Estimates, from a fitted model

For each compound: ML-estimated thermal conductivity [W/(m K)]; ML-estimated bulk modulus [GPa]; ML-estimated highest phonon frequency [cm-1]; ML-estimated formation enthalpy [eV per atom]; ML-estimated Debye temperature [K]
KAlSi5O12: 2.67 74 1200 -3.14 560
SrFPbCrO₃: 1.51 91 690 -2.52 340
TlPS₂: 1.13 18.5 510 -0.33 160
K₀.₅Rb₀.₅Ba₃SbO₆: 0.98 72 680 -2.57 290
Ta3.47Sb0.53: 8.9 195 230 -0.12 250
HfAl₄GeO₁₀: 3.97 189 930 -3.25 660
K3VSe4: 0.87 17.7 370 -1.14 160
AgBTe₂: 2.02 55 540 0.05 190
CoRb3Se3: 0.72 17.6 280 -1.06 150
Ge₄Ca₅: 1.52 50 260 -0.66 310
Dy₂HgO₄: 2.66 122 660 -2.93 280
Ge2Ru: 6.1 169 310 -0.27 440
CaGd2O4: 1.95 112 620 -3.62 390
Ba3GaSb3 (P21/c): 0.88 30.7 190 -1.02 180
Sr₂ZnP₂: 2.09 52 290 -1.04 310
CdSnSb₂: 3.41 47.9 190 -0.05 200
Ti0.63Sn0.37O2 (P42/mnm): 10.6 209 810 -2.78 680
PrFe₄Si₁₂: 6.9 149 480 -0.36 650
TlAg₅Te₃: 0.204 42.7 160 -0.17 130
zinc hydride (ZnH₂): 5.01 23.2 1800 0.04 330
MgIr₂Se₄: 4.38 93 290 -0.62 230
CoSbSe: 6.3 112 290 -0.37 370
ordered Mg₀.₅Cd₀.₅SnAs₂: 3.59 56 300 -0.26 240
Ni0.97Co0.05O2: 21.2 83 690 -0.83 450
hydrogen selenide (H₂Se): 4.19 7.9 3100 -0.06 170
Ho₁.₉₈Mg₀.₀₂O₃: 7.7 150 610 -3.91 390
PrMg₆P₅: 3.09 61 340 -0.98 440
CuBiSBr2: 0.73 34.3 280 -0.55 170
ScVS2O8 (P21/c): 2.75 37.9 1200 -2.19 410
In0.62Ga0.38As: 8.0 64 250 -0.32 270
CsAg₅S₃: 0.228 39.2 290 -0.39 160
AlGeS: 11.1 33.8 450 -0.81 300